These calculated values have been blurred a little, so none is exact

- HfO2 (Pca21), complex of C in place of one O atom and La replacing a Hf atom: approximate HSE06 (remark: the host may rearrange around C_O–La_Hf(+5); C_O–La_Hf(+5) may not be converged) transition level above valence band (+5/+1) 3.05 eV